compound & symmetry & method & result \\
\hline
orthorhombic Sr$_{8}$Pd$_{3}$In$_{4}$N$_{5}$ & Immm & ML-r2SCAN & volume 23.0 Å³/atom \\
trigonal KPdIO$_{6}$ & P312 & ML-r²SCAN + SOC & valence spin splitting 87.50 meV \\